Surrogate-model predictions

* film of Ce (001) on Si-ended Mo₅Si₃ (110) (W5Si3 structure): ML-r2SCAN+rVV10 (remark: this method has passed no lab check, and failed one on pairs that react) work of interfacial separation per unit area 2.97 J m⁻²
* TbMg (110)/NiSi₃P₄ (102) interface: ML-r2SCAN+rVV10 (remark: this method failed a lab check: work of separation) interface separation energy 2.48 J m⁻²
* Ta (110)/AgCuS (100) interface: ML-r2SCAN+rVV10 (remark: this method failed a lab check: work of separation) interface separation energy 3.11 J m⁻²
* ZrSi₂ (010)/hexagonal ZnS (101̄0) [4H polytype] interface: ML-r2SCAN+rVV10 (remark: this method failed a lab check: work of separation) interface separation energy 1.69 J m⁻²
* P-3m1 HfTe2(0001) on Cmcm CaAg(001): ML-r2SCAN+rVV10 interface separation energy 1.05 J m⁻²
* P4/nmm SrTiN2(001) on Im-3 IrP3(100): ML-r2SCAN+rVV10 interface separation energy 1.46 J m⁻²
* hexagonal GaN (0001)B/Li₂Te (111) interface: ML-r2SCAN+rVV10 interface separation energy 1.4 J m⁻²
* R-3m YOF(0001) on C2/m MnPS3(001): ML-r2SCAN+rVV10 interface separation energy 0.28 J m⁻²
* Ra (110)/InGaSb₂ (112) [zincblende (110)] interface: ML-r2SCAN+rVV10 (remark: this method failed a lab check: work of separation) interface separation energy 1.22 J m⁻²
* film of AgMg (110) on Mo₅Si₃ (101) (W5Si3 structure): ML-r2SCAN+rVV10 (remark: this method has passed no lab check, and failed one on pairs that react) work of interfacial separation per unit area 2.43 J m⁻²
* Sc₃InN (111)/SiC (111)B [F4̄3m] interface: ML-r2SCAN+rVV10 (remark: this method failed a lab check: work of separation) interface separation energy 4.47 J m⁻²
* Pt (110)/SrSn (111) interface: ML-r2SCAN+rVV10 interface separation energy 3.41 J m⁻²